# Estimates from a network trained on simulations for known or invented materials (not first-principles results)

[ML-DFT (r2SCAN)] La dissolved in Ru at 850 K: Gibbs free energy of grain boundary segregation = -1.58 eV
[ML-DFT (r2SCAN)] Be dissolved in Co at 550 K: Gibbs free energy of grain boundary segregation = -0.32 eV
[ML-DFT (r2SCAN)] V in Mo at 600 K: Gibbs free energy of grain boundary segregation = -0.02 eV
[ML-DFT (r2SCAN)] F in Ni at 900 K: Gibbs free energy of grain boundary segregation = -1.40 eV
[ML-DFT (r2SCAN)] Li dissolved in Cu at 750 K: Gibbs free energy of grain boundary segregation = -0.23 eV
[ML-DFT (r2SCAN)] S dissolved in Cu at 750 K: Gibbs free energy of grain boundary segregation = -0.95 eV
[ML-DFT (r2SCAN)] Al dissolved in Ta at 550 K: Gibbs free energy of grain boundary segregation = -0.62 eV
[ML-DFT (r2SCAN)] Be dissolved in Ni at 550 K: Gibbs free energy of grain boundary segregation = -0.39 eV
[ML-DFT (r2SCAN)] Pt dissolved in Au at 450 K: Gibbs free energy of grain boundary segregation = -0.06 eV
[ML-DFT (r2SCAN)] I in Al at 750 K: Gibbs free energy of grain boundary segregation = -1.77 eV
[ML-DFT (r2SCAN)] Rh dissolved in Ti at 650 K: Gibbs free energy of grain boundary segregation = -0.51 eV
[ML-DFT (r2SCAN)] Cl in hcp Co at 700 K: Gibbs free energy of grain boundary segregation = -1.10 eV
[ML-DFT (r2SCAN)] W dissolved in Pt at 800 K: Gibbs free energy of grain boundary segregation = -0.02 eV
[ML-DFT (r2SCAN)] Nb dissolved in Au at 850 K: Gibbs free energy of grain boundary segregation = -0.19 eV
[ML-DFT (r2SCAN)] P in Co at 900 K: Gibbs free energy of grain boundary segregation = -0.83 eV
[ML-DFT (r2SCAN)] La in Pt at 500 K: Gibbs free energy of grain boundary segregation = -1.42 eV
[ML-DFT (r2SCAN)] Tc dissolved in Ag at 600 K: Gibbs free energy of grain boundary segregation = -0.04 eV
[ML-DFT (r2SCAN)] Ta dissolved in Rh at 550 K: Gibbs free energy of grain boundary segregation = -0.19 eV
[ML-DFT (r2SCAN)] N dissolved in Cu at 400 K: Gibbs free energy of grain boundary segregation = -0.68 eV
[ML-DFT (r2SCAN)] K dissolved in Pt at 900 K: Gibbs free energy of grain boundary segregation = -1.23 eV
[ML-DFT (r2SCAN)] Nb in Al at 550 K: Gibbs free energy of grain boundary segregation = -0.38 eV
[ML-DFT (r2SCAN)] Sn dissolved in W at 900 K: Gibbs free energy of grain boundary segregation = -1.51 eV
[ML-DFT (r2SCAN)] Ge dissolved in Cu at 500 K: Gibbs free energy of grain boundary segregation = -0.39 eV
[ML-DFT (r2SCAN)] N solute in hcp Co at 600 K: Gibbs free energy of grain boundary segregation = -0.52 eV
[ML-DFT (r2SCAN)] Tc dissolved in Ag at 500 K: Gibbs free energy of grain boundary segregation = -0.04 eV
[ML-DFT (r2SCAN)] P dissolved in Co at 800 K: Gibbs free energy of grain boundary segregation = -0.84 eV
[ML-DFT (r2SCAN)] Mn dissolved in Ag at 750 K: Gibbs free energy of grain boundary segregation = -0.01 eV
[ML-DFT (r2SCAN)] Ca solute in hcp Co at 900 K: Gibbs free energy of grain boundary segregation = -1.33 eV
[ML-DFT (r2SCAN)] V dissolved in W at 900 K: Gibbs free energy of grain boundary segregation = -0.15 eV
[ML-DFT (r2SCAN)] In dissolved in Ag at 500 K: Gibbs free energy of grain boundary segregation = -0.13 eV
[ML-DFT (r2SCAN)] Sc in Pt at 700 K: Gibbs free energy of grain boundary segregation = -0.13 eV
[ML-DFT (r2SCAN)] In dissolved in Cu at 500 K: Gibbs free energy of grain boundary segregation = -0.56 eV